Estimates for ideal, clean interfaces

Within ML-r2SCAN+rVV10, tetragonal ruthenium dioxide (100)/gallium selenide (0001) [P6₃/mmc] (remark: this method failed a lab check: work of separation) is found to have a work of separation of 0.36 J/m².

tetragonal molybdenum dioxide (100)/cubic scandium trialuminide (100) was studied in ML-r2SCAN+rVV10, where its work of separation equals 2.49 J/m².

Pm-3m HoTl(100) on P63mc GaN(11-20) was studied in ML-r2SCAN+rVV10 (remark: this method failed a lab check: work of separation), where its work of separation equals 3.04 J/m².

rhombohedral RbSmSe₂(101̄1)/tetragonal barium ditelluride (112) was studied in ML-r2SCAN+rVV10, where its work of separation equals 0.49 J/m².